Within ML-DFT (r2SCAN), Hf8Tb3CaSr12 in R3m is found to have a bulk modulus of 23.0 GPa. HfVAl6 in P63/mmc was studied in ML-DFT (r2SCAN), where its bulk modulus equals 117 GPa. Mo5B3 in P6_3/mmc was studied in ML-DFT (r2SCAN), where its bulk modulus equals 305 GPa. Zn7PdY2 in P-4m2 was studied in ML-DFT (PBEsol), where its bulk modulus equals 91 GPa.